Learned estimates of DFT results for real and hypothetical materials (not calculations):

Within ML-r2SCAN+rVV10, the SnSe2 monolayer/Td-MoTe2 interface is found to have an unrelaxed work of adhesion of 0.3 J/m^2.

Within ML-HSE, Co2(TeO3)Cl2 (Pnma) is found to have an optical dielectric constant of 3.8.

Within ML-r²SCAN, Nb2MnC2 (C2/m, monoclinic) is found to have a predicted energy band gap of 0.0 eV.

NiAgAu (P4/nmm, tetragonal) was studied in ML-r²SCAN, where its shear modulus equals 35 GPa.

Within ML-HSE, YTmZnSnO6 (I41/a, tetragonal) is found to have an optical dielectric constant of 3.8.

Within ML-r²SCAN, SrCa2CoTe4 (Fmm2, orthorhombic) is found to have a predicted energy band gap of 1.0 eV.

AlGaN2 (10-10) covered by SrSi was studied in ML-r²SCAN, where its interfacial energy equals 1.0 J/m^2.

PdAu12Cu3 (P4/mmm) was studied in ML-r²SCAN, where its formation enthalpy equals 0.0 eV atom⁻¹.

Within ML-r2SCAN with HSE06 band edges, Ta2Co on SiGe(110) (remark: this method failed a lab check) is found to have a Schottky barrier Φn of 0.6 eV.

LaScHf2N4 (R-3m, rhombohedral) was studied in ML-GGA-PBEsol, where its shear modulus equals 150 GPa.

Within ML-HSE, Ca6CoCu2Au3 (R-3m, rhombohedral) is found to have a predicted energy band gap of 0.0 eV.

Within ML-r2SCAN+rVV10 with HSE06 band edges, a film of cubic K2Se (110) on tetragonal SnO2 (100) is found to have a hole barrier from the film into the substrate of 1.8 eV.

Within ML-r2SCAN+rVV10, glassy Si43Sb8Te49 (at.%) (remark: a learned potential made the glass) is found to have a per-atom formation energy of 0.1 eV atom⁻¹.

Within ML-r2SCAN with HSE06 band edges, the point defect P_S in Ag2CdSiSe3S (Cm, monoclinic) (remark: further charges may be stable) is found to have a (0/-) charge transition level above the VBM of 0.7 eV.

Within ML-r2SCAN+rVV10, Tl(O2)F2 (C2, monoclinic) is found to have a formation enthalpy of -1.1 eV atom⁻¹.

Ta3N5 (110) with a V (110) overlayer was studied in ML-r2SCAN+rVV10 with HSE06 band edges, where its Schottky barrier Φn equals 0.2 eV.

Within ML-r2SCAN with HSE06 band edges, c-BN (001) covered by ErAu2 (remark: this method failed a lab check; 4f levels left out) is found to have a Schottky barrier Φn of 3.2 eV.

Within ML-r2SCAN+rVV10, bilayer Zn2Al2S5 (remark: this method failed a lab check) is found to have an interlayer separation energy of 0.41 J/m^2.

SnMnO3 (C2/c) was studied in ML-r2SCAN+U (remark: without LO-TO splitting), where its highest optical phonon frequency at Γ equals 674 cm-1.

Within ML-r2SCAN+U, CdCrPuO6 (P222) (at 300 K) is found to have an isotopically pure κph of 2.6 W/m·K.

Within an ML model of the study of a defect (r2SCAN, against HSE06's band edges, with one trapped carrier's self-interaction removed), the point defect H_i in wurtzite-derived Mg2PN3 (remark: further charges may be stable) is found to have a defect formation energy at mid-gap under the most favorable growth conditions of 2.1 eV.

Within ML-HSE, CsTl2V3F12 (P21, monoclinic) is found to have an optical dielectric constant of 2.6.

O-terminated diamond (111) covered by W2B was studied in ML-r2SCAN with HSE06 band edges (remark: this method failed a lab check), where its Schottky barrier Φn equals 3.0 eV.

amorphous La87Si13 oxynitride with 62% N was studied in ML-r2SCAN with HSE06's shift (remark: a learned potential made the glass; this method failed a lab check), where its predicted Tauc optical gap equals 2.7 eV.

Within ML-r²SCAN, a (100) slab of MoIr (Pmma, orthorhombic) is found to have an oxygen adsorption energy calculated with the r²SCAN functional of -1.2 eV.

Within ML-r²SCAN, AlP (001) covered by LaCu2 is found to have an interfacial energy of -0.6 J/m^2.

Within ML-r2SCAN+rVV10, glassy Be40Te37Se23 (at.%) (remark: a learned potential made the glass) is found to have a per-atom formation energy of -0.5 eV atom⁻¹.

BaAs2P7NO25 (P21/c, monoclinic) was studied in ML-r2SCANh (remark: without LO-TO splitting), where its highest optical phonon frequency at Γ equals 1486 cm-1.

Within ML-r2SCAN+U, KNi2O4 (I41/a, tetragonal) is found to have an orientation-averaged linear expansion coefficient α(300 K) of 10 ppm/°C.

Within ML-r2SCAN+rVV10 with HSE06 band edges, ZnO (11−20) with a Li (110) overlayer is found to have a Schottky barrier Φn of -0.3 eV.

A (10-11) slab of Sr2P2O6 (P-31c, trigonal) was studied in ML-r2SCAN+rVV10, where its surface energy equals 0.6 J/m^2.

Within ML-DD-RSH-CAM, the point defect N_i in La4N2O3 (C2/c, monoclinic) (remark: further charges may be stable) is found to have a (+/0) charge transition level above the VBM of 1.6 eV.